the Zn₀.₀₆₂₅Cd₀.₉₃₇₅Se–In₀.₀₆₂₅Al₀.₉₃₇₅As heterointerface on ZnTe(001) was studied in ML-HSE06 with spin–orbit coupling (remark: this method failed a lab check), where its conduction band step from Zn₀.₀₆₂₅Cd₀.₉₃₇₅Se to In₀.₀₆₂₅Al₀.₉₃₇₅As equals 0.73 eV.
the In₀.₅Ga₀.₅As₀.₅₆₂₅P₀.₄₃₇₅–GaAs₀.₅₆₂₅P₀.₄₃₇₅ heterointerface on AlP₀.₇₅Sb₀.₂₅(001) was studied in ML-HSE06 with spin–orbit coupling (remark: this method failed a lab check), where its conduction band step from In₀.₅Ga₀.₅As₀.₅₆₂₅P₀.₄₃₇₅ to GaAs₀.₅₆₂₅P₀.₄₃₇₅ equals 0.38 eV.